Learned estimates of DFT results (not calculations):

MgNi2Si2 (space group I4/mmm), (103) slab / ML-r2SCAN meta-GGA / work function: 4.44 eV
NaHgSn2 (space group Pmmn), (103) slab / ML-r2SCAN+rVV10 / work function: 3.70 eV